A fitted model's guesses for possibly hypothetical materials (not first-principles results)

When the (010) surface plane of MgAgLiSiS<sub>4</sub> [Pc] (from the bulk band edges) is calculated with ML-DFT-HSE06, the E<sub>vac</sub> − E<sub>CBM</sub> is 2.87 eV. When the (021) surface plane of VCr<sub>3</sub>GaTe<sub>8</sub> [Cm] (from the bulk band edges) is calculated with ML-DFT-r2SCAN, the E<sub>vac</sub> − E<sub>CBM</sub> is 4.94 eV. When the (100) surface of CsMnPO4 [Pna21] (from the bulk band edges) is calculated with ML-r2SCAN+U, the E<sub>vac</sub> − E<sub>CBM</sub> is 1.29 eV. We ran ML-DFT-r2SCAN on the (010) surface of CeSn3O8 [P-1] (from the bulk band edges) and found that its E<sub>vac</sub> − E<sub>CBM</sub> is 5.23 eV. When the (100) surface of CuIn2O4 [Fd-3m] (from the bulk band edges) is calculated with ML-DFT-r2SCAN, the E<sub>vac</sub> − E<sub>CBM</sub> is 5.06 eV. We ran ML-DFT-r2SCAN on the (101) surface plane of ZnNd<sub>2</sub>S<sub>4</sub> [I4/mmm] (from the bulk band edges) (remark: 4f levels left out) and found that its E<sub>vac</sub> − E<sub>CBM</sub> is 4.43 eV. When the (310) surface of Sc2Al4ZnTe8Se2 [Fd-3m] (from the bulk band edges) is calculated with ML-DFT-HSE06, the E<sub>vac</sub> − E<sub>CBM</sub> is 4.36 eV. We ran ML-r2SCAN+U on the (10-11) surface of YInO3 [P63/mmc] (from the bulk band edges) and found that its E<sub>vac</sub> − E<sub>CBM</sub> is 2.81 eV. When the (11-20) surface plane of CuYO<sub>2</sub> [P6<sub>3</sub>/mmc] (from the bulk band edges) is calculated with ML-DFT-r2SCAN, the E<sub>vac</sub> − E<sub>CBM</sub> is 1.18 eV. When the (010) surface plane of InY<sub>3</sub>Te<sub>6</sub> [Cmc2<sub>1</sub>] (from the bulk band edges) is calculated with ML-DFT-HSE06, the E<sub>vac</sub> − E<sub>CBM</sub> is 4.46 eV. We ran ML-DFT-r2SCAN on the (100) surface plane of BaSnAs<sub>2</sub>O<sub>8</sub> [C2/c] (from the bulk band edges) and found that its E<sub>vac</sub> − E<sub>CBM</sub> is 3.28 eV. We ran ML-DFT-HSE06 on the (001) surface of ZnGeP2 [I-42d] (from the bulk band edges) and found that its E<sub>vac</sub> − E<sub>CBM</sub> is 3.94 eV. When the (011) surface plane of ZnCdSb<sub>2</sub> [P2<sub>1</sub>/c] (from the bulk band edges) is calculated with ML-DFT-HSE06, the E<sub>vac</sub> − E<sub>CBM</sub> is 3.95 eV. We ran ML-DFT-r2SCAN on the (110) surface plane of AuNaF<sub>6</sub> [Fm-3m] (from the bulk band edges) and found that its E<sub>vac</sub> − E<sub>CBM</sub> is 7.22 eV. We ran ML-DFT-HSE06 on the (011) surface plane of Y<sub>2</sub>PbO<sub>7</sub>C [P-1] (from the bulk band edges) and found that its E<sub>vac</sub> − E<sub>CBM</sub> is 3.75 eV. When the (103) surface plane of Cu<sub>3</sub>Sr<sub>2</sub>O<sub>4</sub>F<sub>2</sub> [I4/mmm] (from the bulk band edges) is calculated with ML-DFT-r2SCAN, the E<sub>vac</sub> − E<sub>CBM</sub> is 3.56 eV. We ran ML-DFT-HSE06 on the (10-10) surface plane of Nb<sub>2</sub>Cd<sub>4</sub>O<sub>9</sub> [P6<sub>3</sub>/m] (from the bulk band edges) and found that its E<sub>vac</sub> − E<sub>CBM</sub> is 3.02 eV. We ran ML-r2SCAN+rVV10 on the (010) surface plane of BeDyCsTe<sub>3</sub> [Cmcm] (from the bulk band edges) (remark: 4f levels left out) and found that its E<sub>vac</sub> − E<sub>CBM</sub> is 1.09 eV. When the (110) surface plane of zinc carbodiimide [I-42d] (from the bulk band edges) is calculated with ML-DFT-HSE06, the E<sub>vac</sub> − E<sub>CBM</sub> is 2.64 eV. When the (20-21) surface plane of Cu<sub>2</sub>Mg<sub>2</sub>Ba<sub>3</sub>As<sub>4</sub> [P-3m1] (from the bulk band edges) is calculated with ML-DFT-r2SCAN, the E<sub>vac</sub> − E<sub>CBM</sub> is 2.43 eV. When the (011) surface plane of C<sub>3</sub>H<sub>7</sub>NO [P-1] (from the bulk band edges) is calculated with ML-DFT-HSE06, the E<sub>vac</sub> − E<sub>CBM</sub> is 0.61 eV. When the (41-50) surface plane of BiMnAg<sub>2</sub>O<sub>6</sub> [R3] (from the bulk band edges) is calculated with ML-r2SCAN+U, the E<sub>vac</sub> − E<sub>CBM</sub> is 5.50 eV. We ran ML-r2SCAN+rVV10 on the (1110) surface of MgHg4Te5 [I-4m2] (from the bulk band edges) and found that its E<sub>vac</sub> − E<sub>CBM</sub> is 5.10 eV. When the (001) surface plane of NbLaBaO<sub>5</sub> [P4/nmm] (from the bulk band edges) is calculated with ML-DFT-r2SCAN, the E<sub>vac</sub> − E<sub>CBM</sub> is 1.01 eV. When the (001) surface plane of Li<sub>6</sub>NaKSi<sub>2</sub>O<sub>8</sub> [C2/m] (from the bulk band edges) is calculated with ML-DFT-r2SCAN, the E<sub>vac</sub> − E<sub>CBM</sub> is -1.01 eV. We ran ML-r2SCAN+U on the (01-12) surface of Rb2NaCrH6 [R-3m] (from the bulk band edges) and found that its E<sub>vac</sub> − E<sub>CBM</sub> is 0.38 eV. We ran ML-DFT-HSE06 on the (10-2) surface plane of BiAsS<sub>3</sub> [P2<sub>1</sub>/m] (from the bulk band edges) and found that its E<sub>vac</sub> − E<sub>CBM</sub> is 4.63 eV. When the (120) surface plane of MnCu<sub>2</sub>SiO<sub>4</sub> [Pmn2<sub>1</sub>] (from the bulk band edges) is calculated with ML-DFT-r2SCAN, the E<sub>vac</sub> − E<sub>CBM</sub> is 3.82 eV. When the (110) surface plane of InAgSeTe [I2<sub>1</sub>2<sub>1</sub>2<sub>1</sub>] (from the bulk band edges) is calculated with ML-r2SCAN+rVV10, the E<sub>vac</sub> − E<sub>CBM</sub> is 5.01 eV. We ran ML-r2SCAN+rVV10 on the (112) surface plane of AlGaAg<sub>2</sub>S<sub>4</sub> [I-4] (from the bulk band edges) and found that its E<sub>vac</sub> − E<sub>CBM</sub> is 4.34 eV. We ran ML-DFT-r2SCAN on the (010) face of double perovskite Sr2ErTaO6 (from the bulk band edges) (remark: 4f levels left out) and found that its E<sub>vac</sub> − E<sub>CBM</sub> is 2.10 eV. When the (101) surface of Ca3InAs3 [Pnma] (from the bulk band edges) is calculated with ML-r2SCAN+rVV10, the E<sub>vac</sub> − E<sub>CBM</sub> is 2.19 eV.